# ML estimates for known or invented materials

[ML-r2SCAN] Li2RhH3 in Immm: formation energy = -0.4 eV per atom
[ML-HSE06] MgAl2SiP4 in Pc: formation energy = -0.6 eV per atom